Read every value below as a machine-learned estimate of what the stated method would give, not as a calculation or measurement. Some random noise has been added.

Next is substitutional Sb on the Si site at the interface of SiGe(110) with an overlayer of ZrSi2 (remark: an idealized interface), where surrogate r2SCAN puts the bulk-to-interface segregation energy at -1.5 eV.
Within surrogate r2SCAN, the dopant segregation energy for C at a site normally held by Si where Cd (hcp) meets Si(110) (remark: an idealized interface) comes to -0.5 eV.
Surrogate HSE06 | the 1NN complex of an added N atom on top of the layer with vanadium at a site normally held by Mo in monolayer MoSe2 | binding energy (energy released when two neutral defects form a neutral pair) | about 1.41 eV
The pair binding energy (energy of the isolated neutral defects minus that of the neutral pair) that surrogate HSE06 assigns to one C atom in place of a host Se atom paired with an adsorbed Ni atom at nearest-neighbour distance in monolayer MoSe2 is about 2.38 eV.
Property: defect-pair binding energy (all species neutral, positive for attraction); system: Te occupying one O site and an extra Au atom between lattice sites in adjacent positions in the quartz-type GeO2 lattice; surrogate HSE06 value: -0.4 eV.
At the surrogate r2SCAN level, the dopant segregation energy (positive if the dopant prefers the semiconductor interior to every interface site) for the Hf5Ga3/SiGe(110) interface with the Ta interstitial (remark: an idealized interface) is -3.2 eV.
[surrogate r2SCAN] The work of adhesion (energy per area to part the interface into relaxed surfaces, leaving the impurity where the energy is lower) for Mg(0001) on MgO(001) (rock salt structure) with an amount of Mn equivalent to 1.22 ML where the two meet (remark: not checked against measurements) is about 0.8 J/m².
The surrogate HSE06 number for the total binding energy of a complex of one vacancy and two C and two Sb on adjoining lattice sites in germanium (remark: all defects neutral) is 3.7 eV.
The surrogate r2SCAN data give the work of separation after relaxation for Bi(0001) in contact with corundum-type Al2O3(0001) across an interface containing O at a dose of 5.1e14 cm^-2 (remark: not checked against measurements) as about 1.04 J/m².
The surrogate r2SCAN functional places the segregation energy (final minus initial energy as the dopant leaves the semiconductor interior for the best interface site) for the Bi-on-Si substitution sitting between the TiPt3 (relaxed from COD 1539263) film and the Si(110) surface (remark: an idealized interface) at -1.62 eV.
We consider a layer of Sn(100) on a substrate of ZrN(001) (rock salt structure) with 11.5 atoms of O per square nanometre sandwiched between them (remark: not checked against measurements), for which the surrogate r2SCAN work of adhesion (energy per area to part the interface into relaxed surfaces, leaving the impurity where the energy is lower) is 0.2 J/m².
According to surrogate r2SCAN+rVV10, the relaxed separation work for an overlayer of Au(111) on rock salt-type KCl(001) with an amount of Cl equivalent to 0.44 ML at the buried interface (remark: this method failed a lab check: a work of adhesion's change between two substrates) equals about 0.3 J/m2.
Using surrogate r2SCAN+rVV10, we find that the separation energy per unit area (after relaxation, impurity kept on the side that minimizes the energy) for the Fe(110)/NaCl(110) (rock salt structure) stack with 1.1e15 H atoms per square centimetre between the layers (remark: this method failed a lab check: a work of adhesion's change between two substrates) is 0.5 J/m².
The predicted pair binding energy for the first-neighbour pair formed by an interstitial Pd atom and one vanadium atom in place of a host Ce atom in CeO2 (remark: all defects neutral), using surrogate HSE06, is 2.83 eV.
